{"formula": "(0001)-oriented Fe1 O7 Rb1 V2 surface", "sg": "P31m", "case": "from the bulk band edges", "xc": "ML-r²SCAN+U", "ionization potential [eV]": 5.73}
{"formula": "(112)-oriented Ca1 Co1 Ni1 Pt4 Sn1 surface", "sg": "P4/mmm", "xc": "ML-DFT (r2SCAN)", "CH3 adsorption energy (r2SCAN) [eV]": 0.38}
{"formula": "TmLuOs", "sg": "Pnma", "xc": "ML-DFT (r2SCAN)", "shear elastic modulus [GPa]": 37.8}
{"formula": "Pm-3m CsBr(110) on Pnma GeSe(100)", "xc": "ML-r²SCAN+rVV10", "remark": "this method failed a lab check", "work of separation [J/m²]": 0.28}
{"formula": "antifluorite Mg2Si(110) on a cubic K2Se(111) substrate", "xc": "ML-r²SCAN+rVV10", "remark": "this method failed a lab check", "work of separation [J/m²]": 0.37}
{"formula": "(1-20)-oriented Ge1 O3 Ra1 surface", "sg": "P-1", "xc": "ML-DFT (r2SCAN)", "surface formation energy [J/m²]": 0.52}
{"formula": "Fe3 Mg1 O14 V4", "sg": "P1", "xc": "ML-r²SCAN+U, with HSE06's ε∞", "total (electronic + ionic) dielectric constant": 11.6}
{"formula": "(010)-oriented As2 S1 Te1 Zr2 surface", "sg": "Imm2", "xc": "ML-DFT (r2SCAN)", "surface formation energy [J/m²]": 0.53}
{"formula": "CsCl-type NdHg(100) on a rhombohedral CaPtF6(11-20) substrate", "xc": "ML-r²SCAN+rVV10", "remark": "this method failed a lab check", "work of separation [J/m²]": 6.10}
{"formula": "Zr solute in Al at 700 K", "xc": "ML-DFT (r2SCAN)", "grain-boundary segregation free energy ΔG_seg [eV]": -0.43}
{"formula": "amorphous Sb14Ge31Te20Se35", "xc": "ML-hybrid DFT (HSE06)", "remark": "a learned potential made the glass", "predicted electronic gap not counting tail states [eV]": 1.55}
{"formula": "Al1 Ni1 Pd6", "sg": "Cmmm", "case": "migration of the aluminum vacancy, path: the easiest", "xc": "ML-r²SCAN on a learned potential's paths", "activation barrier for hopping [eV]": 1.66}